Estimates from a network trained on simulations for possibly hypothetical materials.

We ran ML-r2SCAN with hybrid band edges, after melting in r2SCAN on amorphous La$_{2}$Nb$_{2}$O$_{9}$ on top of InP (remark: this method failed a lab check) and found that its E$_{c}$(La$_{2}$Nb$_{2}$O$_{9}$) - E$_{c}$(InP) is 2.02 eV.